According to ML-r²SCAN+rVV10 with HSE06 band edges, monolayer WSe2 on W(110) (remark: this method failed a lab check) has an n-type barrier height of 0.77 eV.